ML estimates for known or invented materials

Q: What does ML-r2SCAN+rVV10 give for Cs$_{16}$LaAm$_{7}$I$_{32}$ [I4/mmm]?
A: The m*$_{DOS}$ (electrons) is 2.7 m0.

Task: estimate the ML-r2SCAN+U+rVV10 result for CsCr(NH$_{3}$)$_{6}$(BrO$_{4}$)$_{2}$Br$_{2}$ [R-3].
Answer: m*$_{DOS}$ (electrons) 4.4 m0

Task: estimate the ML-r2SCAN+U result for TiBS3 [P21].
Answer: m*$_{DOS}$ (electrons) 3.2 m0

Task: estimate the ML-r2SCAN+rVV10 result for Rb$_{10}$Ti$_{3}$Mo$_{2}$I$_{4}$Br$_{6}$Cl$_{20}$ [P-1].
Answer: m*$_{DOS}$ (electrons) 6.0 m0

Task: estimate the ML-r2SCAN+U result for Tl$_{2}$Cu$_{3}$Ge$_{8}$O$_{20}$ [Cm].
Answer: m*$_{DOS}$ (electrons) 8.1 m0

Q: What does ML-r2SCAN+rVV10 give for B$_{4}$H$_{4}$ClNOS [P2$_{1}$/c]?
A: The m*$_{DOS}$ (electrons) is 3.4 m0.

Task: estimate the ML-r2SCAN result for LuSiO$_{2}$(BO$_{3}$) [P2$_{1}$/c].
Answer: m*$_{DOS}$ (electrons) 0.53 m0

Task: estimate the ML-r2SCAN result for RbCaPS$_{4}$ [P2$_{1}$/m].
Answer: m*$_{DOS}$ (electrons) 1.12 m0

Task: estimate the ML-r2SCAN+U result for RbScVCl6 [P-31c].
Answer: m*$_{DOS}$ (electrons) 14.2 m0

Task: estimate the ML-r2SCAN result for Ba$_{2}$In(BO$_{3}$)$_{2}$I [P2$_{1}$/m].
Answer: m*$_{DOS}$ (electrons) 0.57 m0

Q: What does ML-r2SCAN give for ZnIn$_{2}$F$_{8}$ [C2/m]?
A: The m*$_{DOS}$ (electrons) is 0.47 m0.

Task: estimate the ML-r2SCAN+rVV10 result for C$_{10}$H$_{22}$Br$_{4}$N$_{2}$Re [P2$_{1}$/c].
Answer: m*$_{DOS}$ (electrons) 14.2 m0

Task: estimate the ML-r2SCAN+rVV10 result for strontium bromide (SrBr$_{2}$) [Pnnm].
Answer: m*$_{DOS}$ (electrons) 0.37 m0

Q: What does ML-r2SCAN+rVV10 give for C9H9FeO3 [P-1]?
A: The m*$_{DOS}$ (electrons) is 11.8 m0.

Q: What does ML-r2SCAN give for YTi$_{3}$N$_{5}$ [Cm]?
A: The m*$_{DOS}$ (electrons) is 1.22 m0.

Task: estimate the ML-r2SCAN+rVV10 result for RbBiSeS [R3m].
Answer: m*$_{DOS}$ (electrons) 0.41 m0

Task: estimate the ML-r2SCAN+rVV10 result for ScIn$_{2}$TaO$_{6}$ [P312].
Answer: m*$_{DOS}$ (electrons) 0.97 m0

Task: estimate the ML-r2SCAN+rVV10 result for Na$_{2}$TlSb [P2$_{1}$/m].
Answer: m*$_{DOS}$ (electrons) 0.71 m0

Task: estimate the ML-r2SCAN+rVV10 result for RbTlSnS3 [P-4].
Answer: m*$_{DOS}$ (electrons) 1.61 m0

Q: What does ML-r2SCAN+U give for La2NiAlO6 [C2/m]?
A: The m*$_{DOS}$ (electrons) is 2.31 m0.

Q: What does ML-r2SCAN give for Hf$_{2}$(PO$_{4}$)$_{2}$(WO$_{4}$) [Cc]?
A: The m*$_{DOS}$ (electrons) is 6.8 m0.

Task: estimate the ML-r2SCAN+rVV10 result for C$_{12}$H$_{12}$P$_{2}$O$_{4}$S$_{2}$ [I-42d].
Answer: m*$_{DOS}$ (electrons) 4.9 m0

Q: What does ML-r2SCAN+rVV10 give for BiHBr$_{2}$ [R3m]?
A: The m*$_{DOS}$ (electrons) is 0.56 m0.

Q: What does ML-r2SCAN give for NaAg2TlF8 [I422]?
A: The m*$_{DOS}$ (electrons) is 14.8 m0.